# Learned estimates of DFT results (not simulated directly)

We ran ML-GW (G0W0 from r²SCAN) on RaNb4O11 (P6322) and found that its predicted band gap is 4.30 eV.

We ran ML-HSE06 on Li2Sc(CO3)(PO4) (P21/m) and found that its predicted band gap is 6.53 eV.

We ran ML-HSE06 with spin-orbit coupling on Co3SnTe4 (Pc) and found that its predicted band gap is 0.00 eV.

We ran ML-HSE06 on GdHCl2 (R3m) and found that its predicted band gap is 5.26 eV.

We ran ML-HSE06 on Sr3Al3N5 (P-1) and found that its predicted band gap is 3.30 eV.

We ran ML-HSE06 on NpBr3Cl (Pmma) and found that its predicted band gap is 2.50 eV.

When TmRhGa (Pnma) is calculated with ML-HSE06 (remark: 4f levels left out), the predicted band gap is 0.00 eV.

We ran ML-HSE06 on Cd2Fe3IrS8 (P1) and found that its predicted band gap is 1.48 eV.

We ran ML-HSE06 on PbAc2I2 (R-3m) and found that its predicted band gap is 0.69 eV.

We ran ML-HSE06 on NaCeTiO4 (P4/nmm) and found that its predicted band gap is 1.59 eV.

We ran ML-G0W0 with spin-orbit coupling on ordered BaMg7.5Zn1.5Se10 (P-43m) and found that its predicted band gap is 3.70 eV.

When CsRb2KAu4 (R-3m) is calculated with ML-HSE06, the predicted band gap is 1.03 eV.